Estimates, from a fitted model

ML-estimated E_g [electron-volts]
CdAl2Se3S, 3.23
K2Mn2TeO6, 2.71
LiI3TiSe4, 1.12
TbSc0.96Fe0.04O3, 3.84
NaO16Ta3Te4, 4.03
BaScNaS3 [Cmcm], 2.88
KSb(BrO4)2, 4.24
Hf0.99Al0.01O2, 5.87